Be5In2Te8 [I-4m2] was studied in ML-r2SCAN+rVV10, where its Poisson ratio (ν) equals 0.246.
Within ML-HSE, MgHgGe₂As₄ [I-4, #82] is found to have a predicted direct band gap of 0.61 eV.
SrHgO₂ [Cmcm, #63] (at 300 K) was studied in ML-r²SCAN, where its median mean free path of heat-carrying phonons equals 38 nm.
Within ML-r2SCAN+rVV10, Ba₂SbTeSe₅ [Cmc2₁, #36] is found to have a resistivity–mean free path product along the best axis of 25.6 ×10⁻¹⁶ Ω m².
Within ML-r2SCAN+U, Ra₃FeSbO₇ [I4mm, #107] (at 300 K) is found to have an off-diagonal contribution to lattice thermal conductivity in percent of 5.6.
Within ML-r2SCAN+rVV10 with HSE06 band edges, Pm-3m TiIr3(100) on Pnma Ca2Ge(011), fit 2 (remark: this method failed a lab check) is found to have a hole barrier height of 0.23 eV.
Y₆CaSe₅ [C2/m, #12] was studied in ML-r²SCAN, where its elastic modulus c66 equals 42.6 GPa.
Zr2Mg4Bi3 [C2/m] was studied in ML-r²SCAN, where its mean atomic volume equals 24.7 Å³/atom.
Au₂NbWS₄ [P-6m2, #187] was studied in ML-r²SCAN, where its universal elastic anisotropy index equals 3.1.
HfNiIn3Ge [R-3m] was studied in ML-r²SCAN, where its root-mean-square Fermi velocity equals 6.13 ×10⁵ m/s.
Within ML-r2SCAN with HSE06's shift, a-N-Si-H-O (28 at.% Si, 25 at.% H and 4 at.% O, balance N, density 2.348 g/cm³) (remark: a learned potential made the glass; this method failed a lab check) is found to have a n (λ = 633 nm) of 1.826.
a ScSe(100) (Fm-3m) contact to Mg₂NF(001) (I4₁/amd), coincidence cell 2 was studied in ML-r2SCAN+rVV10 with HSE06 band edges (remark: this method failed a lab check), where its hole barrier height equals 2.80 eV.
InBr(110) (Cmcm)/RuSb₂(010) (Pnnm) was studied in ML-r2SCAN+rVV10 with HSE06 band edges, where its CBM of InBr relative to RuSb₂ equals 0.88 eV.
Within ML-r²SCAN, a (0 1 0) slab of LaWO₄F [P2₁/c, #14] is found to have a predicted surface gap of 4.60 eV.
Sr₃W₂N₆ [I4/mmm, #139] was studied in ML-r²SCAN, where its daylight transmittance of a 10 nm film equals 55.5 %.
Within ML-r²SCAN, Co₆Au₅Zn [Cmmm, #65] is found to have an elastic modulus c11 of 237 GPa.